Estimates for ideal, clean interfaces

Pm-3m NdCd(110) on Pm-3m NdZn(110); surrogate r2SCAN+rVV10; work of separation: 2.4 J/m²
titanium dioxide (100) (P42/mnm) covered by silicon nitride (11-20) (P63/m); surrogate r2SCAN+rVV10; work of separation: 2 J/m²
tantalum arsenide (101) (I41md) covered by iridium (100) (Fm-3m); surrogate r2SCAN+rVV10; work of separation: 5 J/m²
pentamolybdenum trisilicide (100) (I4/mcm) covered by molybdenum (100) (Im-3m); surrogate r2SCAN+rVV10; work of separation: 4.9 J/m²
Fm-3m Ir2P(111) on Pm-3m HfRu(100); surrogate r2SCAN+rVV10; work of separation: 5 J/m²
C2/m TaAs2(10-1) on Fm-3m TaC(100); surrogate r2SCAN+rVV10; work of separation: 1.1 J/m²
VTc (110) (Pm-3m) covered by indium (101) (I4/mmm); surrogate r2SCAN+rVV10; work of separation: 3 J/m²
lanthanum aluminate (10-14) (R-3c) covered by strontium (0001) (P63/mmc); surrogate r2SCAN+rVV10 (remark: this method failed a lab check: work of separation); work of separation: 1.1 J/m²
Im-3m Mo(110) on Pm-3m SrMg(100); surrogate r2SCAN+rVV10; work of separation: 2.3 J/m²
film of tungsten (110) on tantalum disilicide (11−21); surrogate r2SCAN+rVV10 (remark: this method has passed no lab check, and failed one on pairs that react); work of separation: 4.6 J/m²
VNi3 (001) (I4/mmm) covered by tin (100) (I41/amd); surrogate r2SCAN+rVV10; work of separation: 3 J/m²
P4/mmm BaNb4O6(001) on I-4m2 KGa3(112); surrogate r2SCAN+rVV10 (remark: this method failed a lab check: work of separation); work of separation: 1.1 J/m²
ThNiSn (100) (F-43m) covered by boron arsenide (100) (F-43m); surrogate r2SCAN+rVV10; work of separation: 2.2 J/m²
gold (100) (Fm-3m) covered by rhodium (110) (Fm-3m); surrogate r2SCAN+rVV10; work of separation: 3.3 J/m²
I4/mcm CoSn2(101) on I4/m Nb5Se4(100); surrogate r2SCAN+rVV10; work of separation: 0.8 J/m²
I-4 Ni3P(100) on P63/mmc BaAgP(10-10); surrogate r2SCAN+rVV10 (remark: this method failed a lab check: work of separation); work of separation: 2.1 J/m²